Estimates for ideal, clean interfaces

estimated r2SCAN+rVV10 gives I4/mcm W2B(211) on Pm-3m MgAu(110) a work of separation of 2.84 J/m². estimated r2SCAN+rVV10 gives Fm-3m ThSe(100) on P4/mbm YB4(100) a work of separation of 1.92 J/m². estimated r2SCAN+rVV10 gives Fm-3m CaTe(100) on F-43m NbRuSb(110) a work of separation of 1.02 J/m². estimated r2SCAN+rVV10 gives Sc3InN (110) [Pm-3m] covered by Hf2Si (001) [I4/mcm] a work of separation of 2.33 J/m². estimated r2SCAN+rVV10 gives the Ta (110)–ZnO (10−10) interface (remark: this method failed a lab check: a work of adhesion's change between two substrates) a work of separation of 2.77 J/m². estimated r2SCAN+rVV10 predicts that CdTe (110) [F-43m] covered by HfSe3 (10-1) [P2_1/m] has a work of separation of 0.23 J/m². estimated r2SCAN+rVV10 predicts that Pd7Se4 (110) [P2_12_12] covered by Ti2AlC (0001) [P6_3/mmc] has a work of separation of 4.37 J/m². estimated r2SCAN+rVV10 gives ThRh3 (111) [Pm-3m] covered by Co (0001) [P6_3/mmc] a work of separation of 3.73 J/m².